Predictions of a model fitted to DFT for materials that may not exist.

| compound | space group | functional | largest ω_LO among the polar modes [cm^-1] |
|---|---|---|---|
| monoclinic KSc4Ag3Se4S4 | P2_1 | ML-DFT-r2SCAN | 350 |
| orthorhombic Ba2CaF6 | Immm | ML-DFT-r2SCAN | 394 |
| tetragonal AgIn4AlSe8 | P-42m | ML-r2SCAN and r2SCAN+rVV10 | 368 |
| orthorhombic Al4Te3 | Pnnm | ML-r2SCAN and r2SCAN+rVV10 | 372 |
| rhombohedral K2Sn(ClO3)6 | R-3 | ML-DFT-r2SCAN | 1086 |
| triclinic Dy2Ni(SO4)2(TeO3)2 | P-1 | ML-r2SCAN+U and HSE06 | 1245 |
| trigonal Mn4Nb2O9 | P-3c1 | ML-r2SCAN+U and HSE06 | 766 |
| monoclinic Tb3BeBi6Br3O13 | P2/c | ML-DFT-r2SCAN | 869 |
| monoclinic Cs3NaCu2Br8 | C2/c | ML-r2SCAN and r2SCAN+rVV10 | 249 |
| LaLu3Bi2S3F15 | P21/c | ML-r2SCAN+U and HSE06 | 570 |
| monoclinic Be2AlSi2Bi3H2O13 | P2_1/c | ML-DFT-r2SCAN | 3624 |
| orthorhombic Ca5Po4S | Immm | ML-r2SCAN+rVV10 and r2SCAN | 254 |
| monoclinic GaSbTe | C2/m | ML-r2SCAN+rVV10 and r2SCAN | 243 |
| orthorhombic FrLiGeO3 | Pna2_1 | ML-DFT-r2SCAN | 853 |
| tetragonal Ba2CoN2 | I4/mmm | ML-r2SCAN and HSE06 | 781 |
| hexagonal CsFe4Rh3S5O26 | P-62c | ML-r2SCAN+U and HSE06 | 1225 |
| Pb2GdAl3O8 | Pn-3m | ML-DFT-r2SCAN | 922 |
| triclinic K4Na6Mn5Te10 | P1 | ML-r2SCAN+rVV10 and HSE06 | 227 |
| monoclinic LuMnF7 | P2_1/m | ML-r2SCAN+U and HSE06 | 741 |
| monoclinic K3ScO3 | C2/m | ML-r2SCAN+U and HSE06 | 705 |
| tetragonal Mg5Ge5As7P3 | P4/n | ML-r2SCAN+rVV10 and r2SCAN | 394 |
| monoclinic MgAl2O2Se2 | C2 | ML-r2SCAN+rVV10 and r2SCAN | 812 |
| BaZnF4 | Cmc21 | ML-DFT-r2SCAN | 500 |
| orthorhombic Y2TeSeO6F2 | Pnna | ML-DFT-r2SCAN | 873 |